Estimates, from a fitted model

ML-estimated forbidden gap [electron-volts]:
Gd2SrSe4 | 2.3
ErLaTeS2O4 | 2.8
EuTaO4 (europium tantalate) | 4.4
Eu0.94Dy0.06MnO3 | 1.3
Al3RbSe8O21 | 5.0
CaLa0.1Ce0.9I4 | 2.4
Tm2EuS4 | 1.8
NbFeTeRu2O10 | 1.3
HfCo3(TeCl3)2 | 1.8
Ge2Bi1.9Sb0.1Te5 | 0.34
Al0.78Lu0.22N | 4.7
Cu3As0.3Sb0.7S4 | 1.0
SrSi2H6O8 | 7.0
Na4TiTe4 | 1.6
Sn0.4Ca0.6Se | 1.4
Sr2Ca2SmInTe7 | 1.5
BaC0.95Cd0.05O3 (Pnma) | 5.7
Bi0.52Sb1.48Te3 | 0.17
Nd0.7La0.3Br3 | 4.6
YCsS2 (R-3m) | 3.9
PrIn2.92Al0.08S6 | 1.2
Sr6NdBrO7 | 4.7
Y3Ge5N9O | 3.3
Pb0.25Cd0.75I2 | 2.9
Ge0.9Si0.1O2 | 5.1
ZnS0.6O0.4 | 3.0
GeHCl | 4.3
ClYIr3O8 | 1.0
Lu0.6Y0.4VO4 | 3.6
GdFe(VO4)2 | 2.0
PdIBrO6 | 1.7
Ba2Cr0.04W0.96O5 | 3.6